Machine-learning estimates for real and hypothetical materials.

* Mn2SBr2 (space group C2/m): ML-HSEsol clamped-ion dielectric permittivity ε(∞) 4.59
* Ba₂Sm₄F₁₃ (space group Amm2): ML-r2SCAN meta-GGA ω_p 1.40 eV
* LaS on ZnSe(001): ML-r2SCAN with HSE06 band edges (remark: this method failed a lab check) Schottky barrier to the conduction band 0.78 eV
* indium germanate (In₂Ge₂O₇) (space group C2/m), indium vacancy (V_In) diffusion, ion charge: 3, path: the easiest: ML-r2SCAN on a learned potential's paths migration barrier 1.86 eV